Surrogate-model predictions

Im-3m Mo(110) on R-3m B(10-11) / surrogate r²SCAN+rVV10 (remark: this method failed a lab check: work of separation) / W_sep 4.5 J m⁻²
I4/m Nb5Te4(110)/P3121 germanium dioxide (10-11) stack / surrogate r²SCAN+rVV10 (remark: this method failed a lab check: work of separation) / W_sep 1 J m⁻²
Ti-terminated titanium tin carbide (0001) (211 MAX structure)/titanium(0001) interface / surrogate r²SCAN+rVV10 (remark: this method has passed no lab check, and failed one on pairs that react) / W_sep 4.4 J m⁻²
Fd-3m PrPt2(111) on Fm-3m Li2Te(111) / surrogate r²SCAN+rVV10 (remark: this method failed a lab check: work of separation) / W_sep 1.1 J m⁻²
Fm-3m ThN(111) on Pbcn Mo2C(101) / surrogate r²SCAN+rVV10 / W_sep 3.8 J m⁻²
Mo-terminated molybdenum diboride (0001) (rhombohedral molybdenum diboride structure)/thallium(0001) interface / surrogate r²SCAN+rVV10 (remark: this method has passed no lab check, and failed one on pairs that react) / W_sep 2.2 J m⁻²
germanium dioxide (100) (rutile structure)/rhenium(0001) interface / surrogate r²SCAN+rVV10 (remark: this method failed a lab check: a work of adhesion's change between two substrates) / W_sep 1.7 J m⁻²
R-3m bismuth(01-12)/P63/mmc Nb4AlC3(0001) stack / surrogate r²SCAN+rVV10 / W_sep 2.9 J m⁻²
Pm-3m potassium zinc fluoride (100)/F-43m gallium arsenide (100) stack / surrogate r²SCAN+rVV10 / W_sep 0.9 J m⁻²
Pnma calcium stannate (010)/P63mc indium nitride (10-10) stack / surrogate r²SCAN+rVV10 / W_sep 1.5 J m⁻²
Pm-3n Nb3Au(111)/I4/mmm TiGa3(112) stack / surrogate r²SCAN+rVV10 / W_sep 3.4 J m⁻²
Pnma MoO3(100) on Cmc21 ZrGeTe4(010) / surrogate r²SCAN+rVV10 / W_sep 0.2 J m⁻²
Pm-3m ScRh3(111)/R-3 MgPSe3(0001) stack / surrogate r²SCAN+rVV10 (remark: this method failed a lab check: work of separation) / W_sep 1.8 J m⁻²
Fm-3m palladium(111)/R-3m cadmium chloride (0001) stack / surrogate r²SCAN+rVV10 (remark: this method failed a lab check: work of separation) / W_sep 0.5 J m⁻²
zinc oxide (11−20) (wurtzite structure)/thallium(0001) interface / surrogate r²SCAN+rVV10 (remark: this method failed a lab check: a work of adhesion's change between two substrates) / W_sep 0.7 J m⁻²
Cmcm YGe(111) on P4/mmm CuAu(101) / surrogate r²SCAN+rVV10 / W_sep 2.2 J m⁻²
Fm-3m iridium(110)/I4/mcm Ta2Ni(110) stack / surrogate r²SCAN+rVV10 / W_sep 6.8 J m⁻²
TiSi-terminated pentatitanium trisilicide (10−11) (Mn5Si3 structure)/antimony(0001) interface / surrogate r²SCAN+rVV10 (remark: this method has passed no lab check, and failed one on pairs that react) / W_sep 1.5 J m⁻²
Fm-3m thorium mononitride (100)/Fm-3m aluminum(110) stack / surrogate r²SCAN+rVV10 / W_sep 1.8 J m⁻²
C2/m tantalum diantimonide (20-1)/Pna21 cadmium diphosphide (100) stack / surrogate r²SCAN+rVV10 (remark: this method failed a lab check: work of separation) / W_sep 0.8 J m⁻²
P21/m hafnium tritelluride (001)/F-43m aluminum antimonide (100) stack / surrogate r²SCAN+rVV10 (remark: this method failed a lab check: work of separation) / W_sep 0.5 J m⁻²
silicon carbide (110) (zinc blende structure)/iridium(111) interface / surrogate r²SCAN+rVV10 (remark: this method failed its lab check) / W_sep 4.1 J m⁻²
I-43d yttrium sesquicarbide (100)/Pm-3m PrMg(100) stack / surrogate r²SCAN+rVV10 / W_sep 2.1 J m⁻²
Pnma TiB(210) on P63/mmc Ti3Al(10-10) / surrogate r²SCAN+rVV10 / W_sep 4.2 J m⁻²